Surrogate-model predictions

With surrogate r2SCAN+rVV10, we obtain for Pnma Ni2Ge(001) on Pnma Ni2Si(001) a work of separation of 5.06 J/m².